Output of a DFT surrogate:

[ML-r2SCAN+rVV10] bilayer TaCo2Te3 (remark: this method failed a lab check): energy per unit area required to separate the layers = 0.346 J/m^2
[ML-r2SCAN+rVV10] Cd₂In₂S₅ bilayer (remark: this method failed a lab check): energy per unit area required to separate the layers = 0.463 J/m^2
[ML-r2SCAN+rVV10] AuSe bilayer (remark: this method failed a lab check): energy per unit area required to separate the layers = 0.400 J/m^2
[ML-r2SCAN+rVV10] CoTe bilayer (remark: this method failed a lab check): energy per unit area required to separate the layers = 0.368 J/m^2